Predictions of a model fitted to DFT (not simulated directly).

| Crystal | Space group | Case | Functional | Remark | Result |
|---|---|---|---|---|---|
| junction between GaAs$_{1-x}$Sb$_{x}$ (x = 0.9375) and In$_{0.125}$Al$_{0.75}$Ga$_{0.125}$Sb on Al$_{0.0625}$Ga$_{0.9375}$Sb(001) | - | - | ML-HSE06 + SOC | this method failed a lab check | conduction-band edge of In$_{0.125}$Al$_{0.75}$Ga$_{0.125}$Sb above that of GaAs$_{0.0625}$Sb$_{0.9375}$ 0.55 eV |
| amorphous Ta49Al32Si19 oxynitride with 28% N | - | - | ML-r2SCAN+rVV10 | a learned potential made the glass | density ρ 6.22 g cm⁻³ |
| TiPdGe/3C-SiC(001) Schottky contact | - | - | ML-r²SCAN | - | interface energy per unit area 1.53 J m⁻² |
| WO$_{3}$(001) covered by BiOF(001) | - | - | ML-r2SCAN+rVV10 with HSE06 band edges | - | valence-band edge of BiOF above that of WO$_{3}$ 0.87 eV |
| F-43m ZnSe(100) on I-42d CdSnP2(110), fit 3 | - | - | ML-r2SCAN+rVV10 with HSE06 band edges | - | valence-band edge of ZnSe above that of CdSnP$_{2}$ -0.41 eV |
| Cr$_{3}$Ge/Ga$_{2}$AsP(110) Schottky contact | - | - | ML-r²SCAN | - | interface energy per unit area 1.70 J m⁻² |
| CdBeTe$_{2}$ (cadmium beryllium telluride) | I$\bar{4}$2d | lithium atom occupying a beryllium lattice site (LiBe) | ML-r2SCAN+rVV10 with HSE06 band edges | further charges may be stable | charge-state transition level (0/-) referenced to the VBM 0.10 eV |
| Sr$_{6}$Ni$_{3}$Sn$_{4}$P$_{6}$Pt$_{6}$ | I$\bar{4}$m2 | - | ML-r²SCAN | - | ΔE$_{f}$ -0.91 eV atom⁻¹ |
| TiSi(001) deposited on BaCu$_{2}$O$_{2}$(112) | - | - | ML-r2SCAN+rVV10 with HSE06 band edges | this method failed a lab check | electron injection barrier 0.60 eV |
| amorphous cobalt-germanium-tellurium-sulfur (38 at.% Co, 18 at.% Ge, 32 at.% Te and 12 at.% S) | - | - | ML-r2SCAN with HSE06's shift | a learned potential made the glass; this method failed a lab check | estimated optical gap E$_{opt}$ from Tauc extrapolation 1.56 eV |
| RbLuS$_{2}$(0001) covered by Cu$_{2}$ZnSiTe$_{4}$(001) | - | - | ML-r2SCAN+rVV10 with HSE06 band edges | - | valence-band edge of Cu$_{2}$ZnSiTe$_{4}$ above that of RbLuS$_{2}$ -0.55 eV |
| intermetallic Mg$_{7}$V$_{9}$Ga$_{2}$Ni$_{6}$ | Cmmm | - | ML-r²SCAN | - | G-modulus 52 GPa |